Q: What does ML-HSE06 + SOC give for the junction between InAs and In₀.₃₁₂₅Al₀.₂₅Ga₀.₄₃₇₅Sb (substrate: GaSb(001)) (remark: this method failed a lab check)?
A: The Ec(second layer) - Ec(first layer) is 1.08 eV.

Q: What does ML-r2SCAN give for CsBaNbS₄ (P2₁/m)?
A: The optical permittivity ε_opt is 4.12.

Task: estimate the ML-r2SCAN result for Ag₆Au₅Ga (Immm).
Answer: ΔEf -0.06 eV per atom

Task: estimate the ML-r2SCAN result for Ta₂Nb₃Cr₂Mo₂C₄ (P3m1).
Answer: predicted E_gap 0.00 eV

Q: What does ML-r2SCAN+rVV10 with HSE06 band edges give for In(101) on Ga2O3(010) (β-gallia structure)?
A: The barrier height ΦBn is 0.99 eV.

Task: estimate the ML-r2SCAN+rVV10 result for a-Ta₀.₈₃Hf₀.₁Ti₀.₀₇O₂.₄₂ (remark: a learned potential made the glass).
Answer: per-atom formation energy -3.11 eV per atom

Task: estimate the ML-r2SCAN result for BaTiN₂ (P4/nmm).
Answer: direction-averaged coefficient of linear thermal expansion (CLTE) at 300 K 8.5 10⁻⁶/K

Task: estimate the ML-r2SCAN+rVV10 result for the (10-10) surface of NaSc₂O₂N (P-3m1).
Answer: ionization potential (IP) 4.07 eV

Q: What does ML-r2SCAN+D3 give for a-S₀.₆₇As₀.₂₅Se₀.₀₈ (remark: a learned potential made the glass)?
A: The ΔE_form is 0.00 eV per atom.

Task: estimate the ML-r2SCAN+rVV10 with HSE06 band edges result for a CuPd(110)/In₂O₃(01−12) (corundum structure) stack.
Answer: barrier height ΦBn 0.20 eV

Q: What does ML-r2SCAN+rVV10 give for a-Al₀.₃₆Sn₀.₃₅In₀.₂₉O₁.₆₈ (remark: a learned potential made the glass)?
A: The per-atom formation energy is -2.24 eV per atom.

Task: estimate the ML-r2SCAN+U and HSE06 result for CrTi₃Sn₂(PO₄)₆ (R3).
Answer: static dielectric constant 13.7